Learned estimates of DFT results for possibly hypothetical materials

We ran ML-r²SCAN on orthorhombic Be3 Fe3 Mo2 (space group No. 47) and found that its ρ(300 K) is 34.2 μΩ cm.

When the (111) cubic In1 Mn2 Pd1 surface (space group No. 216) is calculated with ML-r²SCAN+rVV10, the surface energy is 1.61 J/m^2.

We ran ML-GW (G0W0@r²SCAN) on KAlTe2 (space group I-42d) and found that its estimated energy band gap is 3.73 eV.

When cubic Ag1 Bi1 Ga1 (space group No. 216) is calculated with ML-r²SCAN, the estimated energy band gap is 0.00 eV.

We ran ML-r²SCAN on a-Zn25.2Ta14.2O60.6 (remark: a learned potential made the glass) and found that its total dielectric constant (electronic + ionic) is 16.4.

When tetragonal Ga2 Li3 Zn4 (space group No. 119) is calculated with ML-r²SCAN, quasi-harmonic to first order, the average linear CTE at 300 K (r2SCAN) is 24.5 ×10⁻⁶ K⁻¹.

We ran ML-r²SCAN+rVV10 on hexagonal Ca6 Mn1 Sb2 (space group No. 189) and found that its intraband plasma frequency is 1.20 eV.

We ran ML-r²SCAN+rVV10 with HSE06 band edges on a film of NbAu2 (11-20) [P6/mmm] on Cu2CdGeTe4 (103) [I-42m], coincidence cell 2 (remark: this method failed a lab check) and found that its Schottky barrier Φn is 0.31 eV.

We ran ML-r²SCAN on the W host with Hf solute at T = 550 K and found that its ΔG_seg (bulk → GB) is -0.66 eV.

When a pair of Sc_B and B_Sc antisite defects in orthorhombic B5 Sc2 Zr1 (space group No. 63) (charge: 0) is calculated with ML-r²SCAN, the swap energy ΔE_swap for two nearby atoms is 6.20 eV.

We ran ML-HSE06+SOC on GaAs0.375Sb0.625/Zn0.5625Cd0.4375S0.5625Te0.4375 on Zn0.3125Mg0.6875Se(001) (remark: this method failed a lab check) and found that its band offset CBM(second layer) − CBM(first layer) is -0.09 eV.

When trigonal Al24 Ge16 Ir9 Ru6 Sr15 (space group No. 156) is calculated with ML-r²SCAN, the intraband plasma frequency is 2.46 eV.